Surrogate-model predictions

ML-HSE run on zinc-blende GaP in F-43m, Cd on Ga's site next to F on P's site finished: E_b for Fermi level at the valence band maximum (positive = bound) = 1.48 eV
surrogate HSE run on 4H-SiC in P63mc, #186, As_C–Sn_Si complex finished: E_b for As_C^+ + Sn_Si^0 → (As_C–Sn_Si)^+ (positive = bound) = -0.35 eV
ML-estimated HSE run on monoclinic ZrO2, Vac_Zr–K_i complex finished: E_b for Fermi level at the conduction band minimum (positive = bound) = 2.67 eV
surrogate HSE run on α-Al2O3 in R-3c, #167, Hf_Al–Ni_i complex finished: E_b for Fermi level in the middle of the gap (positive = bound) = 0.23 eV
ML-HSE run on HfSiO4 in I41/amd, Be on Si's site next to a vacancy of O finished: E_b for neutral defects (positive = bound) = 7.04 eV
ML-HSE run on zinc-blende InP in F-43m, Cd on In's site next to Cu on In's site finished: E_b for Fermi level at the conduction band minimum (positive = bound) = -0.57 eV
surrogate HSE run on α-CaF2, Al_Ca–Y_Ca complex finished: E_b for Fermi level in the middle of the gap (positive = bound) = -0.12 eV
ML-predicted HSE run on 2H-AlN, Ag_Al–Sc_Al complex finished: E_b for Fermi level at the valence band maximum (positive = bound) = 0.05 eV